LaKP4O12 (P21/m, no. 11) was studied in ML-r²SCAN (remark: without LO-TO splitting), where its ω_max(Γ) equals 1332 cm⁻¹.
Within ML-r²SCAN, Ca4Ag3 (R-3m) is found to have a room-temperature resistivity of 20.4 μΩ cm.